Estimates, from a fitted model

Columns: ML-estimated room-temperature thermal conductivity [W/(m K)]; ML-estimated bulk modulus [GPa]; ML-estimated melting temperature [kelvins]
CuCr1.1Ti0.9Se4: 1.06 71 1241
TeBr2: 0.97 13.2 495
YGaPd: 14.5 97 1503
NbTl3Se4: 0.347 24.0 911
Tb2Se3: 1.36 75 1941
LiAgTe: 0.92 40.3 1067
CsHgTe2: 0.457 16.7 866
Na3Ga0.02In0.98As2: 1.45 29.7 1009
BrCl: 1.24 7.5 219
La2CdSe4: 1.25 60 1625
NaBi3PbS6: 0.66 41.9 1057
Ba2MoO5: 1.64 64 1698
Gd2.98Pb0.02Fe5O12: 4.49 157 1873
RbCl0.94F0.06: 1.78 17.3 939
CaFeSb: 2.70 55 1434
In0.25Ga0.75SiTe3: 0.73 31.2 875